formula, theory, remark, work of separation W_sep [J m⁻²]
bilayer Pd3Mn2Te2, ML-r2SCAN+rVV10, this method failed a lab check, 0.488
bilayer Ge(OH)2, ML-r2SCAN+rVV10, this method failed a lab check, 0.476
bilayer WS2 (group 160), ML-r2SCAN+rVV10, this method failed a lab check, 0.344
bilayer ZrTaTe4, ML-r2SCAN+rVV10, this method failed a lab check, 0.358
bilayer Nb3TeCl7, ML-r2SCAN+rVV10, this method failed a lab check, 0.235
bilayer MoAg2S4, ML-r2SCAN+rVV10, this method failed a lab check, 0.247
bilayer Hg3AsSe4I, ML-r2SCAN+rVV10, this method failed a lab check, 0.314
bilayer TaRhS4, ML-r2SCAN+rVV10, this method failed a lab check, 0.332
bilayer LaFBr2, ML-r2SCAN+rVV10, this method failed a lab check, 0.262
bilayer Nb3WSe8, ML-r2SCAN+rVV10, this method failed a lab check, 0.371
bilayer NbZrS6, ML-r2SCAN+rVV10, this method failed a lab check, 0.330
bilayer ZrNbS4, ML-r2SCAN+rVV10, this method failed a lab check, 0.328